## NaLiYScSi2O8 in C2/c
ML-r²SCAN shifted to the HSE06 gap results
Abbe number (νd): 57.4

## Ca₂IrO₈Li₈ in No. 14
ML-r2SCAN results
transverse wave speed cT: 3.74 km/s